Machine-learning estimates for materials that may not exist.

crystal & case & method & impurity solution energy relative to its pure element [eV] \\
\hline
α-elemental chromium & single bismuth impurity atom & ML-DFT-r2SCAN & 2.97 \\